At the ML-r²SCAN level, Au₂MgS₉ (space group P4/mmm) shows a permittivity at 633 nm (ε2) of 4.8.
At the ML-r²SCAN level, AgIr₃Mg₂Zn (space group P3m1) shows an elastic constant (C33) of 265 GPa.
According to ML-r2SCAN+rVV10 shifted to the HSE06 gap, H₃₂O₆Te₂₀ (space group C2) has an onset of direct absorption at 10 per μm of 1.75 eV.
According to ML-r2SCAN with spin–orbit coupling, HgMo₃O₁₆Y₄ (space group P2/c) has a r2SCAN gap with the coupling of 2.61 eV.